Formula & Space group & Case & Theory & Remark & Result \\
\hline
Zr$_{16}$Mn$_3$Ga$_{16}$Fe & Immm, no. 71 & - & ML-r²SCAN & - & ω$_p$ 1.81 eV \\
SrO$_3$ & Aea2, no. 41 & nitrogen replacing oxygen & ML-HSE06 & further charges may be stable & (0/-) thermodynamic transition level above the valence band edge 3.11 eV \\
SrMgP$_3$O$_2$N$_5$ & P2$_1$/c, no. 14 & dysprosium replacing magnesium & ML-HSE06 & further charges may be stable; 4f levels left out & (+/0) thermodynamic transition level above the valence band edge 4.70 eV \\
junction between LaSc$_{0.5}$In$_{0.5}$O$_3$ and SrHfO$_3$ (substrate: PbHfO$_3$(001)) & - & - & an ML model of a dielectric-dependent hybrid + SOC & this method failed a lab check & VBM of LaSc$_{0.5}$In$_{0.5}$O$_3$ relative to SrHfO$_3$ 0.52 eV \\